Surrogate-model predictions

Pt(111)/Li3PO4(010) stack / surrogate r2SCAN+rVV10 (remark: this method failed a lab check: a work of adhesion's change between two substrates) / W_sep: 0.75 J/m2
orthorhombic CaZrO3(010)/cubic CsPbBr3(110) / surrogate r2SCAN+rVV10 / W_sep: 0.62 J/m2
cubic ZnS(110)/tetragonal ThOS(001) / surrogate r2SCAN+rVV10 / W_sep: 0.3 J/m2
hexagonal Ru2B3(10-10)/tetragonal MgF2(110) / surrogate r2SCAN+rVV10 (remark: this method failed a lab check: work of separation) / W_sep: 0.78 J/m2
cubic GaAs(110)/double perovskite Ca3WO6(10-1) / surrogate r2SCAN+rVV10 / W_sep: 0.99 J/m2
tetragonal NbP(001)/cubic Ta3Al2C(100) / surrogate r2SCAN+rVV10 / W_sep: 4.29 J/m2
tetragonal SnO2(100)/cubic CsF(100) / surrogate r2SCAN+rVV10 / W_sep: 0.36 J/m2
cubic Cs2SnCl6(100)/cubic YN(100) / surrogate r2SCAN+rVV10 / W_sep: 0.18 J/m2
Pm-3n V3Sb(111) on P63/mmc Ho(0001) / surrogate r2SCAN+rVV10 / W_sep: 3.28 J/m2
C15 NdPt2(110)/rock-salt KH(110) / surrogate r2SCAN+rVV10 (remark: this method failed a lab check: work of separation) / W_sep: 1.32 J/m2
Pnma Ni3B(010) on Fd-3m YNi2(111) / surrogate r2SCAN+rVV10 / W_sep: 4.28 J/m2
P63/mmc InSe(0001) on Cmcm CaSO4(001) / surrogate r2SCAN+rVV10 / W_sep: 0.22 J/m2
P-3m1 Sc2C(0001) on I41/a SrMoO4(001) / surrogate r2SCAN+rVV10 (remark: this method failed a lab check: work of separation) / W_sep: 2.16 J/m2
fcc Pt(100)/cubic SrTl(111) / surrogate r2SCAN+rVV10 / W_sep: 3.37 J/m2
hexagonal Ru(0001)/trigonal SiTe2(0001) / surrogate r2SCAN+rVV10 / W_sep: 2.74 J/m2
fcc Pt(100)/spinel Mg2GeO4(110) / surrogate r2SCAN+rVV10 (remark: this method failed a lab check: work of separation) / W_sep: 1.9 J/m2
P6/mmm HfB2(10-11) on Cmce P(010) / surrogate r2SCAN+rVV10 (remark: this method failed a lab check: work of separation) / W_sep: 1.4 J/m2
hexagonal Ru7B3(0001)/cubic Si(111) / surrogate r2SCAN+rVV10 (remark: this method failed a lab check: work of separation) / W_sep: 4.61 J/m2
Ti(0001)/ZnTiO3(10−14) stack / surrogate r2SCAN+rVV10 (remark: this method failed a lab check: a work of adhesion's change between two substrates) / W_sep: 3.53 J/m2
RuAl(110)/MgTiO3(0001) stack / surrogate r2SCAN+rVV10 (remark: this method failed a lab check: a work of adhesion's change between two substrates) / W_sep: 0.94 J/m2
fcc Co(111)/cubic Ar(110) / surrogate r2SCAN+rVV10 (remark: this method failed a lab check: work of separation) / W_sep: 0.15 J/m2
TaN(10-11) (P-6m2)/rhombohedral Pd20Te7(01-12) / surrogate r2SCAN+rVV10 / W_sep: 3.53 J/m2
Pb(001)/B-terminated TiB2(0001) stack / surrogate r2SCAN+rVV10 (remark: this method has passed no lab check, and failed one on pairs that react) / W_sep: 2.04 J/m2
cubic Ge(110)/sulvanite-type Cu3TaTe4(100) / surrogate r2SCAN+rVV10 / W_sep: 0.73 J/m2
rhombohedral NaInSe2(01-12)/rock-salt KI(110) / surrogate r2SCAN+rVV10 / W_sep: 0.36 J/m2
bcc Nb(100)/cubic LaS(100) / surrogate r2SCAN+rVV10 / W_sep: 1.89 J/m2
Cmcm CaAg(001) on I4/mmm MoSi2(001) / surrogate r2SCAN+rVV10 / W_sep: 2.17 J/m2
Cmcm YSi(010) on P4/nmm Ta2Se(001) / surrogate r2SCAN+rVV10 / W_sep: 1.23 J/m2
P63/mmc Ti3AlC2(0001) on P63/mmc NiAs(10-11) / surrogate r2SCAN+rVV10 / W_sep: 4.45 J/m2
orthorhombic Ti6Ge5(011)/antiperovskite Ti3AlN(110) / surrogate r2SCAN+rVV10 / W_sep: 3.8 J/m2
Sc(0001)/Co-terminated CoSi(111) stack / surrogate r2SCAN+rVV10 (remark: this method has passed no lab check, and failed one on pairs that react) / W_sep: 3.78 J/m2
Fd-3m MgCu2(100) on P63/mmc Ti2InN(0001) / surrogate r2SCAN+rVV10 / W_sep: 3.45 J/m2